# Estimates from a network trained on simulations

Within ML-HSE06, Al4H12ORe (C2/c) is found to have a predicted E_gap of 2.43 eV.

One silver and one silicon atom with their lattice sites swapped in Ag₂SiTe₃ (Imm2, No. 44) (charge: 0) was studied in ML-r2SCAN+rVV10, where its total energy change on exchanging the positions of two nearby atoms equals 1.09 eV.

K₇P₃ (R3̄m, No. 166) was studied in ML-r2SCAN+rVV10 (remark: without LO-TO splitting), where its highest phonon wavenumber at q = 0 (without LO–TO splitting) equals 286 cm⁻¹.

Within ML-r²SCAN, Hf₆Mg₉P₆N₈ (P1̄, No. 2) (temperature: 300) is found to have a κL (avg., isotopically pure, 300 K, r2SCAN-BTE) of 4.4 W/mK.

CaMg₂GeRu₄O₁₉ (Ama2, No. 40) was studied in ML-r²SCAN, where its high-frequency dielectric constant equals 4.66.

Within ML-r²SCAN, Tc-doped Ru at 500 K is found to have a ΔG_seg (bulk → GB) of -0.09 eV.

Interstitial Mn in Cu2CdSnSe2S2 (C2) was studied in an ML model of the study of a defect (r2SCAN, against HSE06's band edges) (remark: further charges may be stable), where its defect formation energy for a midgap Fermi level, minimized over the allowed atomic chemical potentials equals 1.57 eV.

Sr₂FeO₃Br (P4/nmm, No. 129) was studied in ML-r2SCAN+U and HSE06, where its high-frequency dielectric constant equals 3.96.